crystal	symmetry	method	C11 [GPa]
tetragonal FeInZn$_{6}$	P4/mmm	ML-r2SCAN	132
rhombohedral Al$_{3}$CuY$_{2}$	R$\bar{3}$m	ML-r2SCAN	165